These calculated values have been blurred a little, so none is exact.

The approximate HSE06 maximum saddle-point energy of jumps in which the solute moves for migration of the Ge_B–Va_B pair in zinc blende boron monoarsenide (F-43m, doubly negative) is 2.29 eV.
For the cubic ScRh3 (100)/cubic TiPtGe (100) interface (remark: this method failed a lab check: a barrier's change between two metals on one substrate), the φ_Bn at the approximate r²SCAN+rVV10 with HSE06 band edges level of theory is about 1.07 eV.
The valence-band offset (film minus the substrate) for an orthorhombic YF3 (101)/tetragonal TeO2 (110) stack, according to approximate r²SCAN+rVV10 with HSE06 band edges, is about -3.99 eV.
Here the E_b (positive means attraction) for neutral pair from neutral constituents for substitutional As adjacent to substitutional P in diamond cubic elemental silicon is given by approximate HSE06 as 0.3 eV.
Applied to the In0.25Al0.75As0.4375P0.5625/AlAs1−xPx (x = 0.375) heterojunction, pseudomorphic on GaAs(001), approximate HSE06 with spin–orbit coupling gives the conduction-band offset (second layer minus the first layer) as about -0.3 eV.
System: N on O's site next to a vacancy of Y in cubic Y2O3 (Ia-3); functional: approximate PBE0; E_b (positive means attraction) for (N_O–Va_Y)[3-] formed from N_O[0] + Va_Y[3-]: 0.36 eV.
For a N-on-O substitution adjacent to a Ti-on-In substitution in bixbyite indium sesquioxide (Ia-3), we find the approximate r2SCAN lowest energy found relative to the nearest-neighbour configuration for defects 4.3 Å apart in charge state 0 to be 0.28 eV.
The approximate HSE06 number for the three-dimensional migration energy of Mo_i diffusion in zinc blende ZnSe (F-43m, triply positive, unpaired electrons: 3) is about 1.72 eV.
Result for a MoSSe/MoSeTe van der Waals heterostructure, approximate r²SCAN+rVV10 with HSE06 band edges level, conduction-band offset (top layer minus the bottom layer): 0.03 eV.
